At the ML-r2SCAN meta-GGA level, triclinic B6N10Se5Sn4 (P1, triclinic) shows an εs of 12.7.

At the ML-r²SCAN+U and HSE06 level, monoclinic CaRaSe4 (P21, monoclinic) shows an εs of 11.7.

At the ML-r2SCAN meta-GGA level, triclinic As3IrO9 (P-1, triclinic) shows an εs of 6.6.

At the ML-r2SCAN meta-GGA level, cubic BGa24In7N32 (P-43m, cubic) shows an εs of 11.0.

According to ML-PBEsol+U, tetragonal AsFe2O12VZn5 (I41/a, tetragonal) has an εs of 20.4.

At the ML-r2SCAN meta-GGA level, orthorhombic Gd3Ge3O15RuY3 (Amm2, orthorhombic) shows an εs of 16.6.

At the ML-r2SCAN meta-GGA level, InTaO4 (I41/a) shows an εs of 35.8.

According to ML-r²SCAN and r²SCAN+rVV10, Al6GaHg4SbTe13 (Amm2) has an εs of 12.5.